SiGe (28.125% Ge)–SiGe (3.125% Ge) heterointerface grown on Ge(001) by ML-HSE06 with spin–orbit coupling (remark: this method failed a lab check) => VBO (Si₀.₇₁₈₇₅Ge₀.₂₈₁₂₅ relative to Si₀.₉₆₈₇₅Ge₀.₀₃₁₂₅) 0.11 eV
cubic osmium monosilicide (100) contacted by cubic TiW(100) [bcc (100)] by ML-r2SCAN+rVV10 with HSE06 band edges (remark: this method failed a lab check) => n-type SBH 0.66 eV
KCaN (space group P6₃mc), at 300 K by ML-r2SCAN+rVV10 => lattice thermal conductivity κ_l in the absence of isotopic disorder 6.2 W m⁻¹ K⁻¹
LiCuCl₄ (space group P2₁/c) by an ML model of an optimally tuned hybrid with spin-orbit coupling => estimated bandgap energy 2.22 eV
non-crystalline Ga₃₀.₅Zn₉.₂In₂.₁O₅₈.₂ by ML-DFT-r2SCAN (remark: a learned potential made the glass) => static relative permittivity 11.8
Ca₂MnPuO₆ (space group P2₁/c) by ML-r2SCAN+U (remark: without LO-TO splitting) => top zone-centre optical mode 659 1/cm
CsNa₂VO₄ (space group P2₁/c) by ML-DFT-r2SCAN => enthalpy of formation -2.37 eV/atom
F-43m ZnS(100) on I4/mmm La2O2Te(101) by ML-r2SCAN+rVV10 (remark: this method failed a lab check) => interfacial work of separation 1.00 J/m²
Pd7F5 (space group C2/m), (001) surface by ML-DFT-r2SCAN => E_surf 0.32 J/m²
strontium (space group Im3̄m), vanadium dissolved at low concentration by ML-DFT-r2SCAN => enthalpy of solution from the pure element 1.51 eV
(NH₄)₂ReBr₆ (space group P4/mnc) by ML-r2SCAN+rVV10 => electron effective mass m* 2.20 m₀
β-AlIn0.5Ga0.5O3/β-AlIn0.25Ga0.75O3 on β-Ga2O3(−201) by an ML model of a dielectric-dependent hybrid with spin–orbit coupling (remark: this method failed a lab check) => CBO (β-AlIn₀.₂₅Ga₀.₇₅O₃ relative to β-AlIn₀.₅Ga₀.₅O₃) 0.33 eV